Surrogate-model predictions for known or invented materials (not simulated directly):

ML-DFT (r2SCAN) run on Ga2Fe3Cu2Sn2Au2 (space group No. 12) finished: imaginary part of the interband dielectric function at 5 eV = 7.27